1L-ZrNCl on a Pd(100) electrode
functional: ML-r2SCAN+rVV10 with HSE06 band edges
remark: this method failed a lab check
φBn: 0.20 eV

Sn2GeO6(010) surface (P2_1/c)
functional: ML-r2SCAN+U
ionisation energy: 7.92 eV